Values estimated by a neural network for known or invented materials:

Formula & Space group & Method & Estimated band gap [eV] \\
\hline
Ba3Mg8V(PTe4)8 & P-3 & ML-PBE0 & 1.7 \\